Q: What does ML-r²SCAN+rVV10 give for Tl10Th3Hf2Se15 (P21/m, monoclinic) (at 300 K)?
A: The k_L (no isotope scattering) is 0.4 W/(m K).